Crystal & Symmetry & System & Functional & Remark & Result \\
\hline
Hf & P63/mmc & dilute Al solute & ML-r²SCAN & - & solution energy relative to the elemental solute -0.6 eV \\
Ba$_2$BiO$_3$F & P4/nmm & - & ML-r²SCAN+U & - & average electron effective mass 0.4 mₑ \\
amorphous Ta89B7Nb4 oxide & - & - & ML-r²SCAN with HSE06's shift & a learned potential made the glass; this method failed a lab check & predicted Tauc-plot optical bandgap 4.6 eV \\
RbTlO$_2$ & R$\bar{3}$m & - & ML-r²SCAN & - & optical dielectric constant calculated with r2SCAN 4.7 \\
Pm$\bar{3}$n Nb$_3$Pt(100)/Fm$\bar{3}$m RbCl(100) & - & - & ML-r²SCAN+rVV10 & this method failed a lab check & ideal work of separation (W$_{sep}$) 0.7 J m-2 \\
FeN2B4 & Pnma & (210) surface & ML-RPBE & - & E$_{ads}$ of COOH (RPBE) -0.9 eV \\
non-crystalline 51.6SiO$_2$·26.9CaO·7.5Al$_2$O$_3$·14TiO$_2$ & - & - & ML-r²SCAN+rVV10 & a learned potential made the glass & Young's modulus 75 GPa \\
BaRuCu$_2$ & P$\bar{6}$m2 & - & ML-r²SCAN+rVV10 & - & plasma energy ħω_p 3.8 eV \\
Y$_3$RhIn$_5$ & P$\bar{6}$2m & interchange of one In atom and one Rh atom, charge: 0 & ML-r²SCAN & - & energy required to interchange two atoms on nearby lattice sites 0.9 eV \\
BiGaPd$_2$Zn$_3$ & P3m1 & - & ML-GGA-PBEsol & - & shear elastic modulus 25 GPa \\
non-crystalline Si$_{0.66}$Al$_{0.34}$O$_{0.934}$N$_{0.597}$ & - & - & ML-r²SCAN & a learned potential made the glass & predicted electronic band gap taking tail states into account 3.6 eV \\
non-crystalline 60.2In$_2$O$_3$·16.8Al$_2$O$_3$·23SnO$_2$ & - & - & ML-r²SCAN & a learned potential made the glass & static k value 15 \\
Sr$_6$Ag$_2$Ga & Fmmm & - & ML-r²SCAN & - & enthalpy of formation -0.2 eV/atom \\
amorphous ZrHfLuOxNy (Zr:Hf:Lu = 35:34:31, O:N = 82:18) & - & - & ML-r²SCAN with HSE06's shift & a learned potential made the glass; this method failed a lab check & predicted Tauc-plot optical bandgap 3.8 eV \\
Rb$_2$CaCe$_2$S$_6$ & Pbcn & - & ML-r²SCAN+rVV10 & - & m$_h$ 3.0 mₑ \\
Sr$_3$Cu$_2$Sc$_2$O$_5$Se$_2$ & I4/mmm & (100) facet, from the bulk band edges & ML-HSE & - & ionization energy 4.0 eV \\